Estimated by a model fitted to DFT

When the Mg(Si)–Cl(Si) complex in 4H-silicon carbide is calculated with surrogate DFT-HSE06 (remark: shallow levels aren't counted), the (2+/1+) defect level above the top of the valence band is 0.18 eV. When the N(i)–Ca(Hf) complex in m-hafnia is calculated with ML-DFT-HSE06 (remark: shallow levels aren't counted), the (1-/3-) defect level above the top of the valence band is 3.22 eV. When Cd on Hf's site next to Na on Hf's site in HfSiO4 (I41/amd) is calculated with surrogate DFT-HSE06 (remark: shallow levels aren't counted), the (3-/4-) defect level above the top of the valence band is 2.36 eV. When the Cu(i)–P(Si) complex in sinoite (disilicon dinitride oxide) is calculated with ML-estimated DFT-HSE06 (remark: shallow levels aren't counted), the (2+/0) defect level above the top of the valence band is 3.13 eV. We ran ML-predicted DFT-HSE06 on a vanadium interstitial adjacent to C substituting for O in monoclinic gallium(III) oxide (remark: shallow levels aren't counted) and found that its (0/1-) defect level above the top of the valence band is 4.01 eV. We ran ML-estimated DFT-HSE06 on the Co(i)–Pd(Si) complex in silicon (Si) (remark: shallow levels aren't counted) and found that its (1+/0) defect level above the top of the valence band is 0.48 eV. When Ag on Ca's site next to Cl on F's site in CaF2 (Fm-3m) is calculated with estimated DFT-HSE06 (remark: shallow levels aren't counted), the (1+/0) defect level above the top of the valence band is 1.95 eV. We ran surrogate DFT-HSE06 on the Mo(Al)–C(Al) complex in alpha-aluminum oxide (R-3c, no. 167) (remark: shallow levels aren't counted) and found that its (1+/0) defect level above the top of the valence band is 4.17 eV. When Ta on Al's site next to interstitial H in wurtzite AlN (P63mc) is calculated with surrogate DFT-HSE06 (remark: shallow levels aren't counted), the (0/1-) defect level above the top of the valence band is 5.01 eV. When the Re(Si)–Nb(Si) complex in α-quartz silica (P3_221, no. 154) is calculated with estimated DFT-HSE06 (remark: shallow levels aren't counted), the (1+/0) defect level above the top of the valence band is 4.28 eV. We ran ML-DFT-HSE06 on the Ni(i)–Ga(Si) complex in zinc-blende Si0.5Ge0.5 (ordered alloy) (remark: shallow levels aren't counted) and found that its (1+/0) defect level above the top of the valence band is 0.06 eV. When the Ni(i)–Mg(Sn) complex in rutile tin dioxide (P4_2/mnm, no. 136) is calculated with ML-predicted DFT-HSE06 (remark: shallow levels aren't counted), the (2+/1+) defect level above the top of the valence band is 0.34 eV. When La on Ge's site next to Si on Ge's site in rutile GeO2 (P42/mnm) is calculated with ML-estimated DFT-HSE06 (remark: shallow levels aren't counted), the (0/1-) defect level above the top of the valence band is 1.03 eV. When the Vac(Ga)–Ca(In) complex in IGZO (InGaZnO4) (P2/m, no. 10) (ordered alloy) is calculated with ML-estimated DFT-HSE06 (remark: shallow levels aren't counted), the (1+/0) defect level above the top of the valence band is 0.54 eV. We ran ML-DFT-HSE06 on the Zr(In)–In(O) complex in bixbyite indium(III) oxide (remark: shallow levels aren't counted) and found that its (2+/1+) defect level above the top of the valence band is 1.78 eV. When the Na(i)–Fe(i) complex in gallium arsenide (GaAs) is calculated with estimated DFT-HSE06 (remark: shallow levels aren't counted), the (2+/1+) defect level above the top of the valence band is 0.43 eV.